Surrogate-model predictions

Within ML-predicted HSE06, substitutional Cu on the Hf site immediately neighbouring one Zr atom in place of a host Hf atom in monoclinic HfO2 (P21/c) (remark: shallow levels aren't counted) is found to have a ε(-1/-2) − E_V of 1.98 eV.
Within estimated HSE06, an empty Ge lattice site as a nearest neighbour of Na at a site normally held by Ge in rutile GeO2 (remark: shallow levels aren't counted) is found to have a E(0/-1) − E_VBM of 0.99 eV.
Within ML-HSE06, a complex of a Pd atom occupying a Si site and a Se_Si substitution in silicon (remark: shallow levels aren't counted) is found to have a +2/+1 level relative to the VBM of 0.26 eV.
Si at a site normally held by Ga with substitutional Cl on the As site as its nearest neighbour in zinc-blende GaAs was studied in estimated HSE06 (remark: shallow levels aren't counted), where its +3/+1 charge-state transition energy above the VBM equals 0.43 eV.
Al substituting for Zr next to substitutional Ta on the Zr sublattice in m-ZrO2 was studied in ML-HSE06 (remark: shallow levels aren't counted), where its ε(0/-1) − E_V equals 4.82 eV.
A V_Ga vacancy beside Te on the N site in wurtzite GaN was studied in ML-HSE06 (remark: shallow levels aren't counted), where its 0/-1 ionization level above the VBM equals 2.19 eV.
As on O's site next to interstitial Zr in Hf0.5Zr0.5O2 in hafnia's polar orthorhombic form, with Hf and Zr in alternate (001) planes was studied in ML-HSE06 (remark: shallow levels aren't counted), where its (+7/+5) level measured from the valence band maximum equals 1.59 eV.
A nearest-neighbor pair of a Ta_Al substitution and Mg replacing an Al atom in α-Al2O3 was studied in ML-HSE06 (remark: shallow levels aren't counted), where its thermodynamic -2/-3 level above the valence band equals 7.86 eV.